- SiAs4PPd8 [R-3]: ML-r2SCAN+rVV10 product of resistivity and electron mean free path along the most favourable axis 17.1 ×10⁻¹⁶ Ω m²